# Neural-network predictions for real and hypothetical materials (not first-principles results)

Calculations on Cu3LaMo6S6Sb2 in R-3, rhombohedral with ML-r2SCAN yield a bulk elastic modulus of 103 GPa.

With ML-HSE06, we obtain for F9MnTl3Zn2 in P-3m1, trigonal a predicted E_gap of 4.44 eV.

Calculations on Ba3N4V2 in Imma, orthorhombic with ML-r2SCAN yield a shear modulus μ of 28.4 GPa.

With an ML model of the study of a defect (r2SCAN, against HSE06's band edges), we obtain for Ga at an interstitial site (Ga_i) in β-bismuth orthotantalate (remark: further charges may be stable) a mid-gap defect formation energy in the most favourable chemical-potential limit of 1.59 eV.

With ML-PBEsol, we obtain for AsGaGe2O16Ti4 in Pmma, orthorhombic an enthalpy of formation of -2.32 eV atom⁻¹.

Calculations on the (101) surface of Al2MnSi in I4/mmm, tetragonal with ML-r2SCAN yield a work function Φ of 4.33 eV.

With ML-HSE06, we obtain for BiClLa4O4 in P4/mmm, tetragonal an enthalpy of formation of -3.06 eV atom⁻¹.

Calculations on a ScNi2Ga/CdZnTe2(110) Schottky contact with ML-r2SCAN yield an interfacial energy σ of 0.08 J m⁻².

Calculations on In3La12SnTmZn5 in P2_1, monoclinic with ML-r2SCAN (remark: 4f levels left out) yield a predicted E_gap of 0.00 eV.

Calculations on SnO(SO3) in P21/c with ML-r2SCAN+rVV10 yield a predicted E_gap of 4.11 eV.

Calculations on arsenene monolayer on a Cu3Au(111) electrode with ML-r2SCAN+rVV10 with HSE06 band edges (remark: this method failed a lab check) yield an n-type barrier height of 0.66 eV.

With ML-r2SCAN+rVV10, we obtain for BaMg2SnSe4 in Cmcm an electron effective mass m* of 0.46 m_e.